Surrogate-model predictions

Crystal & Symmetry & Case & Functional & Remark & (3+/4+) defect level below the bottom of the conduction band [eV] \\
\hline
4H-carborundum & P6$_{3}$mc & Cl–As complex (Cl$_\text{Si}$–As$_\text{Si}$) & ML-predicted HSE06 & shallow levels aren't counted & 2.95 \\